Crystal  Symmetry  System  Functional  Remark  Result
manganese metagermanate  Cm  Mn diffusing interstitially, ion charge: 2, path: the easiest  ML-r²SCAN+U on a learned potential's paths  -  migration barrier 1.1 eV
amorphous Si41Ta36Au23 oxide  -  -  ML-r²SCAN  a learned potential made the glass  static dielectric constant 10
Hg$_{0.625}$Mg$_{0.375}$Te/Cd$_{0.5625}$Mg$_{0.4375}$Te heterojunction (substrate: CdTe(110))  -  -  ML-HSE06 + SOC  this method failed a lab check  hole barrier from the first layer into the second 0.4 eV
Ti$_8$Ir$_6$O$_{19}$  P4$_2$/mnm  -  ML-r²SCAN  -  formation energy -2.3 eV per atom
Li3O2  Immm  -  ML-r²SCAN+rVV10  -  estimated band gap 3.5 eV
SeOClF  P21  -  ML-r²SCAN  without LO-TO splitting  highest zone-center phonon 868 cm⁻¹
Lu$_2$In$_3$P$_5$  P2$_1$/c  antisite Lu on the In sublattice (Lu$_\text{In}$), in the growth that favours it most  ML-r²SCAN+rVV10 with HSE06 band edges  further charges may be stable  formation energy with Fermi level in mid gap 0.8 eV
a-Ta$_{17.9}$Pb$_{10.9}$Ga$_{6.3}$O$_{65}$  -  -  ML-r²SCAN with HSE06's shift  a learned potential made the glass; this method failed a lab check  estimated Tauc gap 4.2 eV